Properties predicted by machine learning for real and hypothetical materials (not first-principles results)

formula  space group  functional  Debye temperature from the mean lattice vibrational frequency [K]
Zn3MgCsP3  Pmm2  ML-r²SCAN  348
LiRbBF5  P2_1/c  ML-r²SCAN  732
Fe3Rb2K4F18  Pm  ML-r²SCAN  461
ZrCoBr5  C2  ML-r²SCAN+U  238
MnRb3Br5  I4/mcm  ML-r²SCAN+U+rVV10  169
Hg2As3Br  C2/c  ML-r²SCAN+rVV10  237
Ta2Bi4O11  P-1  ML-r²SCAN  569
FeCo2GeO6  R3  ML-r²SCAN+U  770
CaV2O2F8  C2/m  ML-r²SCAN+rVV10  652
Si3Sn2Ge4Se18  I-42d  ML-r²SCAN+rVV10  332
Ga3Ag2Te9Pd15  R-3  ML-r²SCAN  215
Zn3YBa4O12  R-3m  ML-r²SCAN+U  506
In2RaTe2S2  Cccm  ML-r²SCAN+rVV10  251
Hg5Te4O  R3m  ML-r²SCAN+rVV10  200
CdBaTeSe  R3m  ML-r²SCAN+rVV10  184
Dy2SiO5  P2_1/c  ML-r²SCAN  776
Nd2TcMnO6  P21/c  ML-r²SCAN+U  595
Au2O2(SO4)  Pc  ML-r²SCAN  860
apatite-type V3Ba5O12F  -  ML-r²SCAN  621
RaVF7  P21/m  ML-r²SCAN  562
GdSBr  Pnma  ML-r²SCAN+rVV10  288
ordered K0.5Li0.5NH2  Pnma  ML-r²SCAN+rVV10  1823
InNaK2As2  Ibam  ML-r²SCAN+rVV10  239
GaPtMnO6  P-1  ML-r²SCAN+U  763